# Values estimated by a neural network for real and hypothetical materials (not simulated directly)

Sr2Mg2As3(10-1) slab [C2/m], from the bulk band edges; ML-r2SCAN+rVV10; ionisation energy: 3.33 eV
langasite-type Sr3Ga3NbSi2O14(10-10) slab, from the bulk band edges; ML-DFT (r2SCAN); ionisation energy: 7.34 eV